Rough figures, taken from calculations and perturbed at random

Compound & Space group & Case & Method & Remark & Result \\
\hline
β-Ga$_{2}$O$_{3}$ & - & complex formed by calcium incorporated on the gallium sublattice and an oxygen vacancy & approximate DFT-HSE06 & - & E$_{b}$ for Ca$_{Ga}$[-1] + V$_{O}$[+2] → (Ca$_{Ga}$–V$_{O}$)[+1] (> 0 is attractive) 0.83 eV \\
HfO$_{2}$ & Pca2$_{1}$ & complex formed by magnesium incorporated on the hafnium sublattice and strontium incorporated on the hafnium sublattice & approximate DFT-HSE06 & the host may rearrange around Mg_Hf–Sr_Hf(0); the host may rearrange around Mg_Hf(0) & E$_{b}$ for neutral defects (> 0 is attractive) 2.05 eV \\
alpha-GaN & - & complex formed by zinc incorporated on the gallium sublattice and a gallium vacancy & approximate DFT-HSE06 & Zn_Ga–v_Ga can rearrange into a lower defect & E$_{b}$ for Zn$_{Ga}$[-1] + V$_{Ga}$[-1] → (Zn$_{Ga}$–V$_{Ga}$)[-2] (> 0 is attractive) -0.24 eV \\